Estimates, from a fitted model

# ML-estimated linear thermal expansion coefficient [10⁻⁶ K⁻¹]; ML-estimated coefficient of thermal conductivity [W/(m K)]
Ca₄LuB₃O₁₀ | 7.0 2.6
Sr₈MgTa₄Ga₂O₂₂ | 10 2.0
Ho3Mn2Pd6 | 12 17
CsGd(WO₄)₂ | 12 2.5
Er₃N₃O₁₅Tm₄ | 11 1.7
Na₃Yb₅W₆SO₂₆ | 9 2.9
NiCSe (Pnma) | 12 10
Ti₃GaCN | 8 19